ML estimates (not first-principles results):

gadolinium iodide in R-3 by ML-r²SCAN+rVV10 -> estimated Eg (direct) 2.68 eV